largely disordered LaRe on top of Al₂O₃, with 2 interfacial O atoms per nm² / ML-DFT (r2SCAN) (remark: a learned potential made the glass) / rigid work of separation: 3.39 J m⁻²
crystalline CuRh on top of ZrO₂ / ML-DFT (r2SCAN) (remark: a learned potential made the glass) / rigid work of separation: 1.26 J m⁻²
NiIr on top of ZrO₂ / ML-DFT (r2SCAN) (remark: a learned potential made the glass) / rigid work of separation: 2.11 J m⁻²
Ta3Cu on amorphous Al2O3 / ML-DFT (r2SCAN) (remark: a learned potential made the glass) / rigid work of separation: 2.38 J m⁻²
Mo₃Nb on top of HfO₂, with 7 interfacial O atoms per nm² / ML-DFT (r2SCAN) (remark: a learned potential made the glass) / rigid work of separation: 3.01 J m⁻²
AgZr on amorphous HfO2 / ML-DFT (r2SCAN) (remark: a learned potential made the glass) / rigid work of separation: 2.13 J m⁻²
BaMg on top of HfO₂, with 7 interfacial O atoms per nm² / ML-DFT (r2SCAN) (remark: a learned potential made the glass) / rigid work of separation: 3.07 J m⁻²
Ga₃Nb on top of ZrO₂ / ML-DFT (r2SCAN) (remark: a learned potential made the glass) / rigid work of separation: 0.92 J m⁻²
LaPt on top of Al₂O₃, with 7 interfacial O atoms per nm² / ML-DFT (r2SCAN) (remark: a learned potential made the glass) / rigid work of separation: 2.81 J m⁻²
Ti₃Sr on top of Al₂O₃ / ML-DFT (r2SCAN) (remark: a learned potential made the glass) / rigid work of separation: 2.57 J m⁻²
Co₃Pt on top of ZrO₂ / ML-DFT (r2SCAN) (remark: a learned potential made the glass) / rigid work of separation: 1.84 J m⁻²
Pb₃Os on top of ZrO₂ / ML-DFT (r2SCAN) (remark: a learned potential made the glass) / rigid work of separation: 0.22 J m⁻²
MgRu on amorphous HfO2 / ML-DFT (r2SCAN) (remark: a learned potential made the glass) / rigid work of separation: 2.18 J m⁻²
crystalline Al₃V on top of HfO₂ / ML-DFT (r2SCAN) (remark: a learned potential made the glass) / rigid work of separation: 2.01 J m⁻²
MnSi on top of Al₂O₃ / ML-DFT (r2SCAN) (remark: a learned potential made the glass) / rigid work of separation: 0.97 J m⁻²
Ba₃Zn on top of Al₂O₃ / ML-DFT (r2SCAN) (remark: a learned potential made the glass) / rigid work of separation: 2.41 J m⁻²